ML estimates for real and hypothetical materials

CsRbSc2O4 (space group P-1)
functional: ML-DFT (r2SCAN)
static permittivity: 11.2

BaCa(O2)2 (space group P4/mmm)
functional: ML-DFT (r2SCAN)
static permittivity: 15.3

KNaAl4Ag2O8 (space group P-3m1)
functional: ML-r2SCANh
static permittivity: 8.7

Au2O3 (space group C2/m)
functional: ML-DFT (r2SCAN)
static permittivity: 9.8

Ga3AlSb4 (space group Pmn21)
functional: ML-HSEsol
static permittivity: 13.6

NaLi2CuF7 (space group P2)
functional: ML-DFT (r2SCAN)
static permittivity: 7.9

Al3Si2P3 (space group P4_32_12)
functional: ML-r2SCAN and r2SCAN+rVV10
static permittivity: 11.7

LiCoMnO4 (space group Imma)
functional: ML-r2SCAN+U and HSE06
static permittivity: 10.1

AgNiBiF6 (space group P-31c)
functional: ML-r2SCAN+U and HSE06
static permittivity: 9.2

Y3AlS6 (space group P21212)
functional: ML-DFT (r2SCAN)
static permittivity: 15.6

ScAg2F5 (space group P-31c)
functional: ML-r2SCAN0
static permittivity: 8.4

CsIO4 (space group F-43m)
functional: ML-DFT (r2SCAN)
static permittivity: 4.78

CaYSiO3N (space group Pnma)
functional: ML-DFT (r2SCAN)
static permittivity: 12.2

AgLaSnTe4 (space group I-4)
functional: ML-r2SCAN and r2SCAN+rVV10
static permittivity: 17.7

Cs2NbOCl5 (space group Cmcm)
functional: ML-r2SCAN+rVV10 and HSE06
static permittivity: 6.45

Sr2BiI (space group R-3m)
functional: ML-r2SCAN and r2SCAN+rVV10
static permittivity: 12.4